According to ML-r2SCAN+U, La2BeNiO6 (C2/m, No. 12) has a conduction-band polaron binding energy of 95 meV.
At the ML-r2SCAN+U level, Sr2NiPaO6 (C2/m, No. 12) shows a ΔE to next VB (same spin) of 0.49 eV.
According to ML-DFT (r2SCAN), CsBeP (P63/mmc, No. 194) (at 300 K) has a percentage contribution of four-phonon processes to the scattering of heat-carrying phonons of 14.
At the ML-r2SCAN+rVV10 shifted to the HSE06 gap level, C12H14N2O4P (P4/mmm, No. 123) shows a refractive-index anisotropy at 589 nm of 0.4.
According to ML-r2SCAN+rVV10, BaHfGe3Se9 (C2/c, No. 15) has an energy distance from the lowest conduction band to the next of 0.0 eV.
According to ML-r2SCAN+rVV10 shifted to the HSE06 gap, Na3Zr15H30C18N2O11 (C2/c, No. 15) has an index of refraction at 589 nm of 2.4.
According to ML-DFT (r2SCAN), LaCu2AlP (I4mm) has a spectral position of the reflectivity minimum of 596 nm.
At the ML-r2SCAN with HSE06's shift level, amorphous Si69P31 oxide (remark: a learned potential made the glass; this method failed a lab check) shows an index of refraction at 633 nm of 1.49.
At the ML-DFT (r2SCAN) level, Hf2TiInGa (P3m1, No. 156) shows an atomisation energy per atom including spin-orbit effects of 4.6 eV per atom.
At the ML-DFT (r2SCAN) level, V4Ta2Ga3C4 (P-6m2, No. 187) shows an electronic DOS g(EF) of 0.43 per eV per atom.
At the ML-HSE06, on the structure from r2SCAN+U, of the electrons alone, at long wavelengths level, GaO(OH) (Pmn21) shows a birefringence of 0.03.
According to ML-DFT (r2SCAN), SrAg2SiS4 (I222, No. 23) has an ε_ion of 6.